Machine-learning estimates, not calculations

crystal; functional; separation work [J m-2]
Gd2Ti2O7 (100) (Fd-3m)/Ag2BaSnSe4 (001) (I222) junction; ML-estimated r2SCAN+rVV10; 0.92
BiFeO3 (11-20) (R3c)/SrZrO3 (001) (Pnma) junction; ML-estimated r2SCAN+rVV10; 2.54
PbS (111) (Fm-3m)/RbPrSe2 (0001) (R-3m) junction; ML-estimated r2SCAN+rVV10; 0.86
HfC (100) (Fm-3m)/SrSn (001) (Cmcm) junction; ML-estimated r2SCAN+rVV10; 1.15